Machine-learning estimates for real and hypothetical materials

Compound & Space group & Method & Result \\
\hline
gallium nitride (0001̄)–titanium disilicide interface & - & ML-r2SCAN meta-GGA & interface energy 0.97 J/m² \\
Y2ZrPd3 & P-31m & ML-r2SCAN meta-GGA & formation energy -0.77 eV per atom \\